ML-r2SCAN predicts that Ca4AuSn3 (Pmm2, orthorhombic) has a shear wave velocity of 2.09 km s⁻¹.

ML-r2SCAN+rVV10 gives Ta2CGe2 (Pmma, orthorhombic) a shear wave velocity of 3.02 km s⁻¹.